Estimates for ideal, clean interfaces

## I41/amd MoB(001) on Cmcm ScGe2(021)
surrogate r2SCAN+rVV10 results
ideal work of separation: 2.7 J/m^2

## P4/nmm LaOBr(001) on C2/c NdB3O6(10-1)
surrogate r2SCAN+rVV10 results
ideal work of separation: 0.3 J/m^2

## α-Cr2O3 (10-11)/trigonal BaSb2O6 (10-11) stack
surrogate r2SCAN+rVV10 results
ideal work of separation: 1.1 J/m^2

## Fd-3m C(100) on R-3 BaSnF6(01-12)
surrogate r2SCAN+rVV10 results
ideal work of separation: 0.4 J/m^2

## Fm-3m RbF(100) on P4/nmm BaHBr(001)
surrogate r2SCAN+rVV10 results
ideal work of separation: 0.2 J/m^2

## tetragonal Mo2B (001)/tetragonal NbAs (001) stack
surrogate r2SCAN+rVV10 results
ideal work of separation: 5.1 J/m^2

## hcp Os (0001)/CrB-type TaB (111) stack
surrogate r2SCAN+rVV10 results
ideal work of separation: 5.6 J/m^2

## rhombohedral NdAlO3 (11-20)/monoclinic Cu2SnS3 (010) stack
surrogate r2SCAN+rVV10 results
ideal work of separation: 1 J/m^2

## tetragonal Ta2Si (112)/rhombohedral CdCN2 (01-12) stack
surrogate r2SCAN+rVV10 results
remark: this method failed a lab check: work of separation
ideal work of separation: 2.1 J/m^2

## cubic TiW (110) [bcc (110)]/fcc Ag (111) stack
surrogate r2SCAN+rVV10 results
ideal work of separation: 2.9 J/m^2

## cubic Ba3SnO (111)/cubic CuBr (111)A stack
surrogate r2SCAN+rVV10 results
remark: this method failed a lab check: work of separation
ideal work of separation: 1.6 J/m^2

## hexagonal SrPd5 (10-10)/hexagonal Zr (0001) stack
surrogate r2SCAN+rVV10 results
ideal work of separation: 4.8 J/m^2

## C15 ScNi2 (111)/orthorhombic CrB (111) stack
surrogate r2SCAN+rVV10 results
ideal work of separation: 4.5 J/m^2

## C15 PrMg2 (111)/β-W (111) stack
surrogate r2SCAN+rVV10 results
ideal work of separation: 3.5 J/m^2

## L12 VRh3 (100)/cubic CaS (100) stack
surrogate r2SCAN+rVV10 results
remark: this method failed a lab check: work of separation
ideal work of separation: 1.4 J/m^2

## orthorhombic GeSe (100)/rhombohedral NaHoS2 (10-11) stack
surrogate r2SCAN+rVV10 results
ideal work of separation: 0.4 J/m^2

## tetragonal Hf3Si2 (110)/monoclinic Ta6S (001) stack
surrogate r2SCAN+rVV10 results
ideal work of separation: 4.5 J/m^2

## Pnma Co2Si(101) on P-3m1 SrMg2As2(0001)
surrogate r2SCAN+rVV10 results
remark: this method failed a lab check: work of separation
ideal work of separation: 1.9 J/m^2

## B27-TiB (001)/M'-GdTaO4 (11-1) stack
surrogate r2SCAN+rVV10 results
remark: this method failed a lab check: work of separation
ideal work of separation: 2 J/m^2

## Ni2B (101)/Ba (110) interface
surrogate r2SCAN+rVV10 results
remark: this method has passed no lab check, and failed one on pairs that react
ideal work of separation: 2.5 J/m^2

## WC-type MoP (10-11)/cubic CoSi (110) stack
surrogate r2SCAN+rVV10 results
ideal work of separation: 3.3 J/m^2

## fcc Rh (100)/bcc Nb (110) stack
surrogate r2SCAN+rVV10 results
ideal work of separation: 6.2 J/m^2

## marcasite-type NiSb2 (010)/fcc Al (111) stack
surrogate r2SCAN+rVV10 results
ideal work of separation: 1.2 J/m^2

## monoclinic ZrSe3 (001)/cubic PbTe (100) stack
surrogate r2SCAN+rVV10 results
ideal work of separation: 0.3 J/m^2